ML estimates for known or invented materials.

| formula | space group | method | static dielectric constant κ |
|---|---|---|---|
| cubic Ca₃B₇O₁₃I | F4̄3c | ML-r2SCAN+U and HSE06 | 10 |
| Ag3Au3Ta2S8 | R3m | ML-r2SCAN and r2SCAN+rVV10 | 5.6 |